crystal	symmetry	theory	remark	result
Mn2Tl3SnBr9	P21	ML-r2SCAN+U+rVV10	-	estimated band gap 2.9 eV
SiO2/HfO2 (amorphous, oxide dipole layer with Na/B = 75/25)	-	ML-r2SCAN	a learned potential made the glass; this method failed a lab check; the HfO2 is largely crystalline	threshold shift -1.37 V